Estimates from a network trained on simulations for real and hypothetical materials (not first-principles results):

[ML-HSEsol] Ag3Sn2Ge3Sb6 (I-43m): predicted band gap = 0.51 eV
[ML-HSE] indium lead hafnium chloride InPbHfCl6 (P312): predicted band gap = 3.52 eV
[ML-GW (G0W0@HSE06)] BeCAs2 (I-42d): predicted band gap = 1.68 eV
[ML-HSE] MgAl2GeAs4 (I-42m): predicted band gap = 1.77 eV
[ML-HSE] lithium indium niobium nitride LiIn2NbN4 (Pmn21): predicted band gap = 3.04 eV
[ML-HSE] zirconium mercury iridium oxide Zr6Hg2Ir3O8 (P-43m): predicted band gap = 0.00 eV
[ML-HSE] lanthanum neptunium uranium bromide La3Np2UBr18 (P-6): predicted band gap = 2.67 eV
[ML-HSE] Sr2SeO5 (Cmcm): predicted band gap = 3.39 eV
[ML-HSE] Sb4(AsO4)(PO4)3 (Cm): predicted band gap = 4.48 eV
[ML-HSE] strontium lanthanum scandium selenide SrLaScSe4 (P3m1): predicted band gap = 1.90 eV
[ML-HSE] Tl2PdI2Cl4 (C2/m): predicted band gap = 1.08 eV
[ML-HSE] bismuth tin selenide Bi2Sn3Se6 (Pnma): predicted band gap = 0.90 eV